ML-DFT-r2SCAN gives Cu5V (P6/mmm, hexagonal) a sunlight absorbed by an opaque piece of 35.8 %. ML-DFT-r2SCAN predicts that Al2PtLi (P4/mmm, tetragonal) has a rms Fermi velocity of 10.8 ×10⁵ m/s.